Machine-learning estimates, not calculations

Task: estimate the ML-HSE06 result for a single Cu interstitial next to the Co_i defect in α-Al2O3.
Answer: energy released by the reaction Co_i(+3) + Cu_i(+3) → Co_i–Cu_i(+6) -2.28 eV

Q: What does surrogate HSE06 give for a V_O vacancy beside tin replacing a hafnium atom in polar orthorhombic HfO2?
A: The fixed-charge binding energy (q = 0) is 1.54 eV.